crystal & symmetry & theory & R(450 nm) [%] \\
\hline
CuHgPt2 & I4/mmm & ML-DFT-r2SCAN & 55 \\
Ba$_2$ZnIn$_5$ & No. 1 & ML-DFT-r2SCAN & 61 \\
CeBe2Ge2 & I4/mmm & ML-DFT-r2SCAN & 46 \\
TiCu$_3$ & No. 166 & ML-DFT-r2SCAN & 48 \\
Ba$_4$Sr$_4$SnGe$_2$ & No. 12 & ML-DFT-r2SCAN & 43 \\
Sr3Nb2As4 & Pnma & ML-r2SCAN+rVV10 & 35 \\
ReIn$_{12}$ & No. 204 & ML-DFT-r2SCAN & 74 \\
Ba$_6$Ag$_5$Ga & No. 71 & ML-DFT-r2SCAN & 42 \\
CaGa9Pd3 & C2/m & ML-DFT-r2SCAN & 67 \\
LaAl$_9$Si$_8$Ni$_3$Ag$_3$ & No. 74 & ML-DFT-r2SCAN & 55 \\
ordered Mg$_2$Al$_{0.5}$In$_{1.5}$Pd$_3$ & No. 12 & ML-DFT-r2SCAN & 47 \\
BaSi6 & Im-3m & ML-DFT-r2SCAN & 46 \\
Sr3Pt3Ga8 & C2/m & ML-DFT-r2SCAN & 56 \\
Hf$_{12}$AlZn$_3$Cu$_3$ & No. 204 & ML-DFT-r2SCAN & 54 \\
Sc4CoIrPd6 & R-3m & ML-DFT-r2SCAN & 53 \\
Mo6IrZn & I4/mmm & ML-DFT-r2SCAN & 60 \\
Ga$_3$SiBi & No. 166 & ML-DFT-r2SCAN & 68 \\
Ca2Rh2In3 & C2/m & ML-DFT-r2SCAN & 48 \\
Eu$_4$RhS & No. 12 & ML-r2SCAN+rVV10 & 35 \\
Ti$_{14}$Nb$_3$CuPd & No. 59 & ML-DFT-r2SCAN & 53 \\
Al9In8Sn4 & R-3m & ML-DFT-r2SCAN & 86 \\
Ca6Al2RuCl & Fm-3m & ML-DFT-r2SCAN & 47 \\
SrCa$_2$Y$_2$Ag$_5$ & No. 1 & ML-DFT-r2SCAN & 48 \\
Mg$_3$Pd$_{12}$Y & No. 123 & ML-DFT-r2SCAN & 57 \\